Estimated by a model fitted to DFT

When Fd-3m ZrW<sub>2</sub>(111) on top of Fm-3m HgF<sub>2</sub>(111) is calculated with ML-r2SCAN+rVV10 (remark: this method failed a lab check: work of separation), the ideal work of separation (W<sub>sep</sub>) is 5.2 J m-2.

When Fd-3m LuRh<sub>2</sub>(110) on top of Cmc2<sub>1</sub> Gd<sub>3</sub>GaO<sub>6</sub>(110) is calculated with ML-r2SCAN+rVV10 (remark: this method failed a lab check: work of separation), the ideal work of separation (W<sub>sep</sub>) is 2.1 J m-2.

When Pnnm OsAs<sub>2</sub>(010) on top of R-3m B<sub>6</sub>As(01-12) is calculated with ML-r2SCAN+rVV10, the ideal work of separation (W<sub>sep</sub>) is 3.8 J m-2.

We ran ML-r2SCAN+rVV10 on P2<sub>1</sub>/m Ta<sub>2</sub>Se<sub>3</sub>(10-1) on top of P-3m1 SrZn<sub>2</sub>P<sub>2</sub>(0001) (remark: this method failed a lab check: work of separation) and found that its ideal work of separation (W<sub>sep</sub>) is 0.4 J m-2.

When Im-3m Cr(100) on P63/mmc ZrNi3(10-10) is calculated with ML-r2SCAN+rVV10, the ideal work of separation (W<sub>sep</sub>) is 3.8 J m-2.

When I4/mmm WSi<sub>2</sub>(110) on top of Fm-3m NiSi<sub>2</sub>(111) is calculated with ML-r2SCAN+rVV10, the ideal work of separation (W<sub>sep</sub>) is 2.5 J m-2.

We ran ML-r2SCAN+rVV10 on P-3m1 SiTe2(10-10) on P41212 SiO2(100) (remark: this method failed a lab check: work of separation) and found that its ideal work of separation (W<sub>sep</sub>) is 1.9 J m-2.

When P-4m2 AlGaAs<sub>2</sub>(112) [zincblende (110)] on top of Imma NiFe<sub>2</sub>O<sub>4</sub>(100) [spinel (110)] is calculated with ML-r2SCAN+rVV10, the ideal work of separation (W<sub>sep</sub>) is 1.7 J m-2.

We ran ML-r2SCAN+rVV10 on the Pt(111)–Sc-terminated ScB<sub>2</sub>(11−21) interface (remark: this method has passed no lab check, and failed one on pairs that react) and found that its separation work is 4.1 J m-2.

When Pm-3m SrHg(110) on top of Pbcm CaNb<sub>2</sub>O<sub>4</sub>(010) is calculated with ML-r2SCAN+rVV10 (remark: this method failed a lab check: work of separation), the ideal work of separation (W<sub>sep</sub>) is 1.1 J m-2.

We ran ML-r2SCAN+rVV10 on Fd-3m Ti2C(110) on Fd-3m YNi2(110) and found that its ideal work of separation (W<sub>sep</sub>) is 4 J m-2.

We ran ML-r2SCAN+rVV10 on Cmcm V<sub>2</sub>B<sub>3</sub>(010) on top of P6/mmm NdGa<sub>2</sub>(10-12) and found that its ideal work of separation (W<sub>sep</sub>) is 3.5 J m-2.

When C2/m Ni<sub>3</sub>Sn<sub>4</sub>(100) on top of P6<sub>3</sub>mc ZnO(11-20) is calculated with ML-r2SCAN+rVV10 (remark: this method failed a lab check: work of separation), the ideal work of separation (W<sub>sep</sub>) is 1.6 J m-2.

We ran ML-r2SCAN+rVV10 on the Pd(001)–WC-terminated W<sub>2</sub>C(110) interface (remark: this method has passed no lab check, and failed one on pairs that react) and found that its separation work is 4.2 J m-2.

We ran ML-r2SCAN+rVV10 on Pnma Cs<sub>2</sub>S(001) on top of F-43m InP(100) and found that its ideal work of separation (W<sub>sep</sub>) is 0.6 J m-2.

We ran ML-r2SCAN+rVV10 on Fm-3m Rh(111) on top of Pm-3m FeCo(110) and found that its ideal work of separation (W<sub>sep</sub>) is 5.2 J m-2.

We ran ML-r2SCAN+rVV10 on Fm-3m ThN(100) on top of P2<sub>1</sub>/m HfSe<sub>3</sub>(001) (remark: this method failed a lab check: work of separation) and found that its ideal work of separation (W<sub>sep</sub>) is 2 J m-2.

When Pm-3m Ti<sub>3</sub>AlC(111) on top of P6<sub>3</sub>/mmc Co(10-11) is calculated with ML-r2SCAN+rVV10, the ideal work of separation (W<sub>sep</sub>) is 4.8 J m-2.

We ran ML-r2SCAN+rVV10 on P63/mcm Hf5Si3(0001) on Fm-3m CaF2(111) (remark: this method failed a lab check: work of separation) and found that its ideal work of separation (W<sub>sep</sub>) is 1 J m-2.

When Fm-3m K2Se(110) on C2/c SnNb2O6(100) is calculated with ML-r2SCAN+rVV10, the ideal work of separation (W<sub>sep</sub>) is 0.8 J m-2.

When P6<sub>3</sub>/mmc AgAlO<sub>2</sub>(10-10) on top of P4<sub>2</sub>/mnm GeO<sub>2</sub>(110) is calculated with ML-r2SCAN+rVV10, the ideal work of separation (W<sub>sep</sub>) is 0.5 J m-2.

When Pnma MoGe<sub>2</sub>(101) on top of Im-3m W(110) is calculated with ML-r2SCAN+rVV10, the ideal work of separation (W<sub>sep</sub>) is 4 J m-2.

When R-3m Bi(01-12) on top of Pnma BaI<sub>2</sub>(100) is calculated with ML-r2SCAN+rVV10 (remark: this method failed a lab check: work of separation), the ideal work of separation (W<sub>sep</sub>) is 0.2 J m-2.

We ran ML-r2SCAN+rVV10 on Im-3m Ta(110) on Pm-3m Rb3AuO(110) (remark: this method failed a lab check: work of separation) and found that its ideal work of separation (W<sub>sep</sub>) is 0.3 J m-2.